Machine-learning estimates, not calculations

formula & functional & remark & work of separation [J/m^2] \\
\hline
TiSi2 (111) (Fddd)/CsCl-type TbMg (111) & ML-predicted r2SCAN+rVV10 & - & 2.67 \\
cubic AlP (110)/orthorhombic CsO (011) & ML-predicted r2SCAN+rVV10 & - & 0.32 \\
R-3 MgTiO3(0001) on C2/m ZnV2O6(201) & ML-predicted r2SCAN+rVV10 & - & 1.11 \\
cubic NdSe (100)/cubic ZnGa2O4 (100) & ML-predicted r2SCAN+rVV10 & this method failed a lab check: work of separation & 2.5 \\
Pm-3m ThRh3(100) on I4/mcm Zr2Si(001) & ML-predicted r2SCAN+rVV10 & - & 5.8 \\
Fm-3m Yb(111) on P-3m1 Pd3P2S8(0001) & ML-predicted r2SCAN+rVV10 & this method failed a lab check: work of separation & 1.1 \\
C40-structured VSi2 (11−21)–Re (0001) interface & ML-predicted r2SCAN+rVV10 & this method has passed no lab check, and failed one on pairs that react & 4.52 \\
trigonal Ti2O (0001)/trigonal CaMg2As2 (0001) & ML-predicted r2SCAN+rVV10 & this method failed a lab check: work of separation & 1.68 \\
tetragonal Ti3Ge (110)/tetragonal CuAl2 (211) & ML-predicted r2SCAN+rVV10 & - & 2.93 \\
cubic Laves phase NdMg2 (110)/zircon-type CaCrO4 (101) & ML-predicted r2SCAN+rVV10 & this method failed a lab check: work of separation & 3.02 \\
fluorite-structured CoSi2 (111)–Pd (001) interface & ML-predicted r2SCAN+rVV10 & this method has passed no lab check, and failed one on pairs that react & 4.24 \\
t-ZrO2 (001)/tetragonal CuAlS2 (110) & ML-predicted r2SCAN+rVV10 & - & 1.51 \\
monoclinic Ni3Sn4 (100)/orthorhombic Cu3Ge (001) & ML-predicted r2SCAN+rVV10 & - & 2.66 \\
P63/mmc Ta4AlC3(0001) on R-3c Al2O3(0001) & ML-predicted r2SCAN+rVV10 & this method failed a lab check: work of separation & 1.39 \\
hexagonal Ru (10-10)/orthorhombic RuGa2 (111) & ML-predicted r2SCAN+rVV10 & this method failed a lab check: work of separation & 3.88 \\
P63/mmc Os(10-10) on Fm-3m NaBr(100) & ML-predicted r2SCAN+rVV10 & this method failed a lab check: work of separation & 0.77 \\